Sc2Zn4Pd3F24 (scandium zinc palladium fluoride) (C2/m, #12) was studied in ML-r2SCAN+U (remark: without LO-TO splitting), where its top zone-centre optical mode equals 638 1/cm.

Within ML-r2SCAN+rVV10, I4/mmm CaO2(001) on Fm-3m CsH(100) (remark: this method failed a lab check) is found to have a work per unit area to separate the interface into two free surfaces of 0.40 J m-2.

Within ML-HSE06, AgMg2ScS4 (silver magnesium scandium sulfide) (P2/m, #10) is found to have a predicted E_gap of 1.83 eV.

amorphous La53Zr47 oxide was studied in ML-r2SCAN+rVV10 (remark: a learned potential made the glass), where its formation energy per atom equals -3.72 eV atom⁻¹.